- In5AlI8 in F-43m: ML-r2SCAN+rVV10 electron effective mass m* 0.9 m_e
- AgCdInS$_3$ in P2$_1$3: ML-r2SCAN+rVV10 electron effective mass m* 0.17 m_e
- CsLa2Mg4AgF16 in P-1: ML-r²SCAN electron effective mass m* 0.9 m_e
- C$_{12}$H$_{11}$BaBr$_2$N$_5$O$_3$ in P-1: ML-r2SCAN+rVV10 electron effective mass m* 8 m_e
- Fe2OS2 in Cmc21: ML-r2SCAN+rVV10 electron effective mass m* 5 m_e
- K2BeCl4 in P21/m: ML-r2SCAN+rVV10 electron effective mass m* 0.4 m_e
- MnGeTeO$_6$ in P312: ML-r2SCAN+U electron effective mass m* 0.4 m_e
- C$_4$H$_7$O$_2$V in P2$_1$: ML-r2SCAN+rVV10 electron effective mass m* 13 m_e
- NiTi(PO$_4$)$_2$ in P2$_1$/m: ML-r2SCAN+U electron effective mass m* 14 m_e
- SnTe$_3$O$_8$ in Ia-3: ML-r2SCAN+rVV10 electron effective mass m* 1.2 m_e
- Cs$_2$Mg$_2$AsP in P4mm: ML-r2SCAN+rVV10 electron effective mass m* 0.3 m_e
- CaGa2O4 in P31: ML-HSE06 with spin-orbit coupling where it matters, over all directions electron effective mass m* 0.4 m_e
- La$_2$W$_2$O$_9$ in P2$_1$/c: ML-r²SCAN electron effective mass m* 4 m_e
- Cs$_3$Sc(PO$_4$)$_2$ in P-3m1: ML-r²SCAN electron effective mass m* 1.6 m_e
- MgGeN$_2$ in Pna2$_1$: ML-r²SCAN electron effective mass m* 0.27 m_e
- TaPdSb in F-43m: ML-r2SCAN+rVV10 electron effective mass m* 0.5 m_e
- Sr$_6$MgRu$_2$O$_{12}$ in C2/m: ML-r²SCAN electron effective mass m* 6 m_e
- Rb$_3$Na$_3$P$_8$Rh$_6$O$_{16}$ in C2/m: ML-r²SCAN electron effective mass m* 1.9 m_e
- B$_2$SnSe$_3$ in C2/m: ML-r2SCAN+rVV10 electron effective mass m* 0.4 m_e
- Ca2SnBaTe4 in P2/m: ML-r2SCAN+rVV10 electron effective mass m* 0.4 m_e
- Cs$_3$W(O$_2$)$_4$ in I-42m: ML-r²SCAN electron effective mass m* 11 m_e
- Nb$_3$TeI$_4$Cl$_3$ in P3m1: ML-r2SCAN+rVV10 electron effective mass m* 2.5 m_e
- Ni2HUO6 in P1: ML-r2SCAN+U electron effective mass m* 11 m_e
- Rb$_2$Y$_2$TeS$_3$ in P3m1: ML-r2SCAN+rVV10 electron effective mass m* 0.6 m_e